A fitted model's guesses for real and hypothetical materials.

When a-SiO2–B2O3–P2O5–Y2O3 (72.6 mol% SiO2, 13.4 mol% B2O3, 10.8 mol% P2O5, 3.2 mol% Y2O3) is calculated with ML-r2SCAN meta-GGA (remark: a learned potential made the glass), the low-frequency dielectric constant is 4.31.